Estimated by a model fitted to DFT

baddeleyite-type HfO2, Lu_Hf–N_i center
functional: estimated HSE06
complex binding energy (Lu_Hf^-1 + N_i^0 → (Lu_Hf–N_i)^-1, isolated defects minus complex): 0.23 eV

alpha-quartz SiO2 [P3221], C on O's site next to interstitial Li
functional: ML-HSE06
complex binding energy (neutral defects, isolated defects minus complex): 4.11 eV

InGaZnO4 [P2/m], Ca_In–W_In center, alloy in an ordered configuration
functional: ML-predicted HSE06
complex binding energy (Fermi level at the valence band maximum, isolated defects minus complex): 0.64 eV

ordered Hf0.5Zr0.5O2 [Pc], P_Zr–Hf_i center, alloy in an ordered configuration
functional: ML-HSE06
complex binding energy (neutral defects, isolated defects minus complex): 3.47 eV

zinc-blende GaP [F-43m], Al on Ga's site next to W on Ga's site
functional: surrogate HSE06
complex binding energy (Al_Ga^0 + W_Ga^+1 → (Al_Ga–W_Ga)^+1, isolated defects minus complex): 0.03 eV

sinoite (Si2N2O), In_Si–In_Si center
functional: ML-HSE06
complex binding energy (neutral defects, isolated defects minus complex): 0.41 eV

diamond cubic Si, Pd_Si–Mn_i center
functional: ML-estimated HSE06
complex binding energy (neutral defects, isolated defects minus complex): 1.56 eV

β-Si3N4, Va_N–Va_N center
functional: estimated HSE06
complex binding energy (Va_N^-1 + Va_N^0 → (Va_N–Va_N)^-1, isolated defects minus complex): 1.37 eV

HfSiO4 [I41/amd], Ge on Hf's site next to Sn on Hf's site
functional: ML-predicted HSE06
complex binding energy (Ge_Hf^-2 + Sn_Hf^-2 → (Ge_Hf–Sn_Hf)^-4, isolated defects minus complex): -0.79 eV

α-Al2O3 [R-3c], Zr on Al's site next to interstitial Ni
functional: ML-estimated HSE06
complex binding energy (Zr_Al^0 + Ni_i^0 → (Zr_Al–Ni_i)^0, isolated defects minus complex): 0.89 eV

beta-Ga2O3, Li_Ga–Cu_i center
functional: ML-HSE06
complex binding energy (Li_Ga^-2 + Cu_i^+1 → (Li_Ga–Cu_i)^-1, isolated defects minus complex): 1.75 eV

CuAu-I ordered In0.5Ga0.5As [P-4m2], Mg_Ga–Va_In center, alloy in an ordered configuration
functional: ML-HSE06
complex binding energy (neutral defects, isolated defects minus complex): 0.95 eV

wurtzite AlN [P63mc], Zn on Al's site next to interstitial Na
functional: ML-HSE06
complex binding energy (Zn_Al^-1 + Na_i^+1 → (Zn_Al–Na_i)^0, isolated defects minus complex): 0.87 eV

diamond-cubic Ge, F_Ge–Sn_Ge center
functional: ML-predicted HSE06
complex binding energy (F_Ge^+1 + Sn_Ge^0 → (F_Ge–Sn_Ge)^+1, isolated defects minus complex): 0.7 eV

4H-SiC [P63mc], B_Si–Bi_Si center
functional: surrogate HSE06
complex binding energy (Fermi level at the conduction band minimum, isolated defects minus complex): 0 eV

diamond (C), B_C–Si_C center
functional: surrogate HSE06
complex binding energy (neutral defects, isolated defects minus complex): 0.29 eV

2H-WSe2, K_W–N_i center
functional: ML-estimated HSE06
complex binding energy (Fermi level at the valence band maximum, isolated defects minus complex): 1.07 eV

bixbyite In2O3, Ge_In–Re_In center
functional: ML-predicted HSE06
complex binding energy (Fermi level at the host's own trapped hole's level, isolated defects minus complex): -1.05 eV

wurtzite GaN [P63mc], S on N's site next to interstitial Be
functional: ML-estimated HSE06
complex binding energy (S_N^+1 + Be_i^+2 → (S_N–Be_i)^+3, isolated defects minus complex): -1.13 eV

molybdenite (MoS2) [P63/mmc], W_Mo–Y_Mo center
functional: ML-HSE06
complex binding energy (Fermi level at the valence band maximum, isolated defects minus complex): -0.04 eV

wurtzite ZnO [P63mc], Ca on Zn's site next to a vacancy of Zn
functional: surrogate HSE06
complex binding energy (Ca_Zn^0 + Va_Zn^-1 → (Ca_Zn–Va_Zn)^-1, isolated defects minus complex): 0.35 eV

c-BN, La_B–Cl_i center
functional: ML-estimated HSE06
complex binding energy (La_B^0 + Cl_i^+1 → (La_B–Cl_i)^+1, isolated defects minus complex): 0.97 eV

ZB GaAs, C_As–Lu_Ga center
functional: ML-estimated HSE06
complex binding energy (neutral defects, isolated defects minus complex): 0.25 eV

zinc-blende AlAs [F-43m], Mg_Al–F_i center
functional: ML-predicted HSE06
complex binding energy (Mg_Al^-1 + F_i^-1 → (Mg_Al–F_i)^-2, isolated defects minus complex): -0.13 eV

alpha-quartz GeO2 [P3121], As on O's site next to S on O's site
functional: ML-estimated HSE06
complex binding energy (neutral defects, isolated defects minus complex): 0.76 eV

GaSb-I, In_Ga–La_Ga center
functional: surrogate HSE06
complex binding energy (In_Ga^0 + La_Ga^0 → (In_Ga–La_Ga)^0, isolated defects minus complex): -0.03 eV